Surrogate-model predictions for possibly hypothetical materials.

ML-DFT (PBEsol) run on TiNbN2 (P4/mmm, No. 123) finished: bulk modulus K = 324 GPa
ML-r2SCAN meta-GGA run on LaSc2RhGa3Ge2 (Amm2, No. 38) finished: predicted band gap = 0.00 eV
ML-HSE06 with spin–orbit coupling run on CdS/In0.5625Ga0.4375P heterojunction on a (001) Si0.3125Ge0.6875 substrate (remark: this method failed a lab check) finished: valence band step from In0.5625Ga0.4375P to CdS = -0.87 eV
ML-DD-RSH-CAM run on Sr2GaNbO6 (I4/m), La on Sr's site (remark: further charges may be stable) finished: E(+/0) - E_VBM = 5.03 eV